Estimated by a model fitted to DFT

{"compound": "Ir(100) (Fm-3m) on top of AgTaF6(001) (P42/mcm)", "method": "estimated r2SCAN+rVV10", "remark": "this method failed a lab check: work of separation", "work of interfacial separation [J/m^2]": 1.08}
{"compound": "Sc3InN(110) (Pm-3m) on top of WTe2(001) (Pmn21)", "method": "estimated r2SCAN+rVV10", "work of interfacial separation [J/m^2]": 1.47}
{"compound": "MgAu(110) (Pm-3m) on top of NbIr(101) (P4/mmm)", "method": "estimated r2SCAN+rVV10", "work of interfacial separation [J/m^2]": 2.95}
{"compound": "R-3m SrCN2(01-12) on Pnma SrTa2O6(100)", "method": "estimated r2SCAN+rVV10", "work of interfacial separation [J/m^2]": 1.06}
{"compound": "Nb(111) (Im-3m) on top of La2O2S(0001) (P-3m1)", "method": "estimated r2SCAN+rVV10", "remark": "this method failed a lab check: work of separation", "work of interfacial separation [J/m^2]": 1.81}
{"compound": "NiSb(10-10) (P63/mmc) on top of SrHg(100) (Pm-3m)", "method": "estimated r2SCAN+rVV10", "work of interfacial separation [J/m^2]": 1.85}
{"compound": "Au(100) (Fm-3m) on top of AgAlTe2(101) (I-42d)", "method": "estimated r2SCAN+rVV10", "remark": "this method failed a lab check: work of separation", "work of interfacial separation [J/m^2]": 1.25}
{"compound": "YGe(001) (Cmcm) on top of YSi2(11-20) (P6/mmm)", "method": "estimated r2SCAN+rVV10", "work of interfacial separation [J/m^2]": 1.45}
{"compound": "Hf2S(0001) (P63/mmc) on top of Tm(10-10) (P63/mmc)", "method": "estimated r2SCAN+rVV10", "work of interfacial separation [J/m^2]": 3.38}
{"compound": "BiTaO4(010) (Pnna) on top of BiNbO4(100) (Pnna)", "method": "estimated r2SCAN+rVV10", "work of interfacial separation [J/m^2]": 0.54}
{"compound": "Pm-3m ZrRu(111) on Pm-3m PrHg(110)", "method": "estimated r2SCAN+rVV10", "work of interfacial separation [J/m^2]": 3.19}
{"compound": "TiTe2(0001) (P-3m1) on top of Co(10-10) (P63/mmc)", "method": "estimated r2SCAN+rVV10", "work of interfacial separation [J/m^2]": 1.26}
{"compound": "FeAl3Si2(001) (Pbcn) on top of TaN(100) (Fm-3m)", "method": "estimated r2SCAN+rVV10", "work of interfacial separation [J/m^2]": 2.68}
{"compound": "La2BiO2(101) (I4/mmm) on top of Hf3Si2(111) (P4/mbm)", "method": "estimated r2SCAN+rVV10", "work of interfacial separation [J/m^2]": 2.12}
{"compound": "Au(110) (Fm-3m) on top of BiS2(10-1) (C2/m)", "method": "estimated r2SCAN+rVV10", "remark": "this method failed a lab check: work of separation", "work of interfacial separation [J/m^2]": 1.19}
{"compound": "Hf5Si3(10-11) (P63/mcm) on top of CaCd2As2(0001) (P-3m1)", "method": "estimated r2SCAN+rVV10", "remark": "this method failed a lab check: work of separation", "work of interfacial separation [J/m^2]": 1.97}
{"compound": "LuPd(110) (Pm-3m) on top of Co2AlSi2(01-11) (P-3m1)", "method": "estimated r2SCAN+rVV10", "work of interfacial separation [J/m^2]": 2.85}
{"compound": "Mg(0001)/HfSiO4(101) interface", "method": "estimated r2SCAN+rVV10", "remark": "this method failed a lab check: a work of adhesion's change between two substrates", "work of separation (WoS) [J/m^2]": 1.31}
{"compound": "Pnma Ni2Si(100) on P42/mnm ZnF2(101)", "method": "estimated r2SCAN+rVV10", "remark": "this method failed a lab check: work of separation", "work of interfacial separation [J/m^2]": 1.02}
{"compound": "Cu15Si4(100) (I-43d) on top of AgSbF6(100) (Ia-3)", "method": "estimated r2SCAN+rVV10", "remark": "this method failed a lab check: work of separation", "work of interfacial separation [J/m^2]": 1.54}
{"compound": "AgCuS(110) (Cmcm) on top of GaAs(110) (F-43m)", "method": "estimated r2SCAN+rVV10", "work of interfacial separation [J/m^2]": 0.61}
{"compound": "Ta2GaC(0001) (P63/mmc) on top of TiB2(0001) (P6/mmm)", "method": "estimated r2SCAN+rVV10", "work of interfacial separation [J/m^2]": 7.76}
{"compound": "LaPb3(111) (Pm-3m) on top of Al(100) (Fm-3m)", "method": "estimated r2SCAN+rVV10", "work of interfacial separation [J/m^2]": 1.36}
{"compound": "YPt2(110) (Fd-3m) on top of Sc2Se3(001) (Fddd)", "method": "estimated r2SCAN+rVV10", "remark": "this method failed a lab check: work of separation", "work of interfacial separation [J/m^2]": 1.32}